At the ML-r2SCAN+rVV10 level, the BiSbSeBr (0001) surface (R-3m) shows a VBM depth below vacuum of 5.60 eV.